Estimated by a model fitted to DFT

diamond cubic Si (Fd-3m), nearest-neighbor pair of an extra, interstitial sodium atom and substitutional silver on the silicon sublattice
functional: ML-estimated HSE06
Fermi-level-dependent binding energy at mid-gap: 0.57 eV

β-Ga2O3 (C2/m), As_Ga-Mo_Ga pair
functional: estimated HSE06
binding energy (positive if they attract) (As_Ga(+2) + Mo_Ga(+3) → As_Ga–Mo_Ga(+5)): -1.91 eV

monoclinic HfO2 (P21/c), complex of substitutional Al on the Hf sublattice and a Mn atom occupying a Hf site
functional: estimated HSE06
binding energy (positive if they attract) (Fermi level at mid-gap): 0.06 eV

alpha-quartz SiO2, Sn substituting for Si and Sn substituting for Si side by side
functional: estimated HSE06
binding energy, neutral complex from neutral partners: -0.15 eV

α-Al2O3, Sn at a site normally held by Al adjacent to Zr substituting for Al
functional: estimated HSE06
binding energy with the Fermi level at mid-gap: -0.39 eV

bulk hexagonal BN, complex of manganese at a boron site and a V_B vacancy
functional: estimated HSE06
complex binding energy with E_F at the conduction band's bottom: 0.14 eV

monoclinic ZrO2, Sc on Zr's site next to interstitial N
functional: estimated HSE06
binding energy of the +1 complex: 0.79 eV

w-AlN, Ga on the N sublattice next to one Ga atom in place of a host Al atom
functional: ML-estimated HSE06
defect-pair binding energy for Ga_Al(0) + Ga_N(0) → Ga_Al–Ga_N(0): 0.32 eV

zincite (ZnO), extra H atom between lattice sites with C substituting for Zn as its nearest neighbour
functional: estimated HSE06
binding energy (positive if they attract) (between neutral defects): 1.8 eV

hexagonal GaN, P_N-Na_i pair
functional: ML-estimated HSE06
neutral-state association energy: 0.22 eV

4H-SiC (P63mc), F_C-C_i complex
functional: surrogate HSE06
fixed-charge binding energy for F_C(+1) + C_i(0) → F_C–C_i(+1): 4.32 eV

InGaZnO4 (P2/m), As_Ga-Hf_In pair, an ordered alloy
functional: ML-predicted HSE06
E_B (neutral): 0.17 eV

cubic Y2O3 (Ia-3), complex of lanthanum replacing an yttrium atom and nitrogen replacing an oxygen atom
functional: ML-estimated HSE06
neutral binding energy: 0.11 eV

fluorite CaF2, hafnium replacing a calcium atom paired with yttrium replacing a calcium atom
functional: estimated HSE06
binding energy in the neutral charge state: 0.69 eV

rock-salt magnesium oxide, interstitial vanadium atom paired with an interstitial Li atom
functional: surrogate HSE
complex binding energy (energy cost of separating the pair) for Li<sub>i</sub><sup>+</sup> + vanadium<sub>i</sub><sup>3+</sup> → (Li<sub>i</sub>-vanadium<sub>i</sub>)<sup>4+</sup>: -1 eV

bixbyite In2O3 (Ia-3), C_O-Te_O complex
functional: ML-HSE06
binding energy (positive if they attract) (between neutral defects): 0.92 eV

cubic diamond (C), complex of a Cu_C substitution and an extra, interstitial H atom
functional: ML-estimated HSE06
fixed-charge binding energy (q = +1): 2.42 eV

A-La2O3, complex of substitutional Sr on the La sublattice and a Co atom at an interstitial site
functional: estimated HSE06
binding energy (positive if they attract) (Sr_La(-1) + Co_i(+1) → Sr_La–Co_i(0)): 0.32 eV

2H-MoS2 (P63/mmc), Cl on S's site next to interstitial vanadium (V, which isn't a vacancy)
functional: surrogate HSE06
E_bind for neutral pair from neutral constituents (energy cost of separating the pair): 0.61 eV

In0.5Ga0.5As, with In and Ga in alternate (001) planes (the real alloy is mostly random), Se on As's site next to Ti on In's site
functional: surrogate HSE06
binding energy for Se_As(+1) + Ti_In(+1) + 2 e⁻ → Se_As–Ti_In(0): -0.38 eV

zinc-blende AlAs, Sr at a site normally held by Al with Ta on the Al sublattice as its nearest neighbour
functional: ML-predicted HSE06
complex binding energy with E_F at the conduction band's bottom: 0.12 eV

2H-WSe2 (P63/mmc), nearest-neighbor pair of a Cl_i interstitial and Zn on the W site
functional: ML-estimated HSE06
equilibrium binding energy at the valence band's top: 0.95 eV